Estimated by a model fitted to DFT

theta-Al2O3 in C2/m, interstitial N next to interstitial Ni by ML-HSE06 (remark: shallow levels aren't counted) => transition level below conduction band (+2/+1) 5.22 eV
OZn, migration of the Co interstitial, charge state 0 by ML-r2SCAN => migration barrier 0.45 eV
AlAs, migration of the Si interstitial, charge state +2 by ML-estimated HSE06 => migration barrier 1.11 eV
bromellite (BeO), K–vacancy complex (KBe–VBe) by estimated HSE06 => binding energy (positive if they attract) (K_Be(-1) + v_Be(-2) → K_Be–v_Be(-3)) -0.34 eV
MgO, vacancy-mediated Nb diffusion on the Mg sublattice, charge state +1 by ML-predicted HSE06 => migration barrier 3.46 eV
SeZn, migration of the P interstitial, charge state -1 by ML-estimated HSE06 => migration barrier 0.97 eV
monoclinic HfO2 in P21/c, C on Hf's site next to interstitial F by surrogate HSE06 => binding energy (positive if they attract) (C_Hf(+1) + F_i(0) → C_Hf–F_i(+1)) 1.25 eV
hexagonal La2O3, Ag–F complex (Ag_La–F_i) by ML-HSE06 (remark: shallow levels aren't counted) => transition level below conduction band (0/-1) 4.34 eV
GaN, F–Ti complex (FN–TiGa) by estimated HSE06 (remark: shallow levels aren't counted) => transition level above valence band (+1/0) 2.78 eV
2H-MoS2, Al–Nb complex (AlMo–NbMo) by surrogate HSE06 (remark: shallow levels aren't counted) => transition level above valence band (-1/-2) 0.35 eV
beta-Si3N4 in P63/m, Cd on Si's site next to Zr on Si's site by surrogate HSE06 => binding energy (positive if they attract) (Cd_Si(-1) + Zr_Si(0) → Cd_Si–Zr_Si(-1)) 0.21 eV
GaSb, C–K complex (C_Ga–K_i) by ML-estimated HSE06 => binding energy (positive if they attract) (between neutral defects) 0.8 eV